Estimates, from a fitted model

For each compound: ML-estimated energy of formation [eV/atom]; ML-estimated characteristic Debye temperature [K]; ML-estimated highest phonon frequency [cm⁻¹]; ML-estimated thermal conductivity [W m⁻¹ K⁻¹]; ML-estimated elastic modulus [gigapascals]
CrBaGeFO₄ | -2.7 412 840 2.71 120
intermetallic Ni₃Rh | -0.02 428 270 86 220
samarium manganese germanide (Sm₂MnGe₃) | -0.73 290 250 2.05 130
KH₂I₃ | -0.66 120 1400 0.81 13
intermetallic CsIr₁₃ | 0.04 334 220 58 390
NaH₂BrO | -1.4 257 2400 1.41 27
intermetallic VNi | -0.13 448 260 36.9 220
Ag₄SrBr₂O₂ | -1.0 170 420 0.58 41